Surrogate-model predictions

Compound	Symmetry	System	Functional	Result
diamond cubic Si	Fd-3m	V_Si-Na_i pair	estimated HSE06	binding energy of the complex formed via v_Si(-2) + Na_i(+1) → v_Si–Na_i(-1) 1.32 eV
polar orthorhombic HfO2	-	B_Hf-La_Hf pair	ML-predicted HSE06	Fermi-level-dependent binding energy at mid-gap 0.6 eV
α-Al2O3	R-3c	first-neighbour pair formed by Zr occupying one Al site and one S atom in place of a host O atom	surrogate HSE06	reaction energy gain for S_O(0) + Zr_Al(+1) → S_O–Zr_Al(+1) 0.14 eV